Task: estimate the ML-r2SCAN result for Ti4TaN5 [I4/m, no. 87].
Answer: energy of cohesion 6.87 eV per atom

Q: What does ML-r2SCAN give for Sc5Si5Sn6Au [Cm, no. 8]?
A: The energy of cohesion is 4.30 eV per atom.